Surrogate-model predictions for materials that may not exist.

Calculations on a-Si0.59La0.28Sc0.13O0.72N0.72 with ML-r²SCAN (remark: a learned potential made the glass) yield a dielectric constant κ (static) of 15.0. With ML-r²SCAN, we obtain for a-(Ta2O5)0.389(WO3)0.611 (remark: a learned potential made the glass) a dielectric constant κ (static) of 15.3. Calculations on amorphous Hf68Zn32 oxide with ML-r²SCAN (remark: a learned potential made the glass) yield a dielectric constant κ (static) of 18.2. Calculations on amorphous Si38N56H6 at 2.860 g/cm³ with ML-r²SCAN (remark: a learned potential made the glass) yield a dielectric constant κ (static) of 7.41. With ML-r²SCAN, we obtain for amorphous H35N22Si36Na7 at 2.419 g/cm³ (remark: a learned potential made the glass) a dielectric constant κ (static) of 9.1. Calculations on a-Sr45Se28H27 (at.%) with ML-r²SCAN (remark: a learned potential made the glass) yield a dielectric constant κ (static) of 13.0. With ML-r²SCAN, we obtain for a-(ZnO)0.901(Ga2O3)0.047(SnO2)0.052 (remark: a learned potential made the glass) a dielectric constant κ (static) of 12.5. With ML-r²SCAN, we obtain for a-(Al2O3)0.35(Bi2O3)0.36(Lu2O3)0.22(Nb2O5)0.07 (remark: a learned potential made the glass) a dielectric constant κ (static) of 17.1.